Rough figures, taken from calculations and perturbed at random

Compound & Symmetry & System & Method & Remark & Result \\
\hline
HfSiO4 & I41/amd & Si on Hf's site next to a vacancy of Hf & approximate DFT-HSE06 & Si_Hf–v_Hf(-4) may not be converged & (2-/4-) defect level below the bottom of the conduction band 5.72 eV \\
periclase (magnesium oxide) & - & nitrogen-titanium pair (NO–TiMg) & approximate DFT-HSE06 & - & (0/-) defect level below the bottom of the conduction band 0.55 eV \\
diamond-cubic Ge & Fd-3m & S on Ge's site next to Si on Ge's site & approximate DFT-HSE06 & - & (2+/+) defect level below the bottom of the conduction band 0 eV \\
cubic gallium phosphide & - & sulfur-vacancy pair (SP–VGa) & approximate DFT-HSE06 & - & (-/2-) defect level below the bottom of the conduction band 1.08 eV \\
rhombohedral LaAlO3 & R-3c & Sr on La's site & approximate DFT-HSE06 & - & (0/-) defect level below the bottom of the conduction band 5.1 eV \\
cubic boron nitride & F-43m, No. 216 & carbon-sulfur pair (CN–SN) & approximate DFT-HSE06 & - & (+/0) defect level below the bottom of the conduction band 4.77 eV \\
cubic diamond (carbon) & - & silicon-tin pair (SiC–SnC) & approximate DFT-HSE06 & Si_C–Sn_C(-2) may not be converged & (0/2-) defect level below the bottom of the conduction band 1.15 eV \\
orthorhombic hafnium oxide & Pca21, No. 29 & lanthanum-hydrogen pair (La_{Hf}–H_{i}) & approximate DFT-HSE06 & - & (0/2-) defect level below the bottom of the conduction band 2.3 eV \\
monoclinic IGZO & P2/m, No. 10 & hafnium-fluorine pair (Hf_{In}–F_{i}), ordered alloy & approximate DFT-HSE06 & the host may rearrange around Hf_In–F_i(+1); Hf_In–F_i can rearrange into a lower defect & (+/0) defect level below the bottom of the conduction band 1.6 eV \\
sapphire (alumina) & - & lanthanum-zirconium pair (LaAl–ZrAl) & approximate DFT-HSE06 & - & (0/-) defect level below the bottom of the conduction band 1.15 eV \\